Properties predicted by machine learning for possibly hypothetical materials:

Formula, Symmetry, Case, Theory, Remark, Result
junction between β-Al0.75In0.25GaO3 and β-(Al0.625Ga0.375)2O3 (substrate: β-Al0.25Ga1.75O3(010)), -, -, an ML model of a dielectric-dependent hybrid + SOC, this method failed a lab check, hole barrier from the first layer into the second 0.09 eV
orthorhombic As3SbSe6, "Pmn2_1, no. 31", "neutral Se monovacancy, Se-rich", ML-r2SCAN+rVV10, -, formation energy 1.15 eV
monoclinic Sr6CuNb2O12, "C2/m, no. 12", at 300 K, ML-r²SCAN, -, isotopically pure lattice thermal conductivity 2.16 W/(m K)
monoclinic CH3KO4S, "P2_1/c, no. 14", -, ML-r2SCAN and HSE06, -, electronic permittivity 2.22
monoclinic BiGa7C20, "Cm, no. 8", (110) surface plane, ML-r2SCAN+rVV10, -, surface energy 1.07 J/m2
cubic Ca6Fe4Ir3Rh3N8, "F-43m, no. 216", -, ML-r²SCAN, -, bulk modulus 145 GPa
triclinic Ba5BiP2Se3S, "P-1, no. 2", "Bi monovacancy, in the growth that favours it most", ML-r2SCAN with HSE06 band edges, further charges may be stable, formation energy with Fermi level in mid gap 1.34 eV
HgI2(001) (P4_2/nmc)/GdNbO4(22-1) (C2/c) interface, -, -, ML-r2SCAN+rVV10 with HSE06 band edges, 4f levels left out, valence offset (film less substrate) 1.46 eV
Ca3Al on amorphous HfSiO4, -, -, ML-r²SCAN, a learned potential made the glass; this method failed a lab check, effective work function 3.64 eV
Ru(0001) on Y2O3(110) (bixbyite structure), -, -, ML-r2SCAN+rVV10 with HSE06 band edges, -, electron barrier 2.41 eV
amorphous (P2O5)0.61(Nb2O5)0.24(Bi2O3)0.15, -, -, ML-r²SCAN, a learned potential made the glass, static dielectric constant 12.0
Ga3Ti2NbO9, C2/m, "(100) surface, from the bulk band edges", ML-r2SCAN+U, -, ionization potential 4.95 eV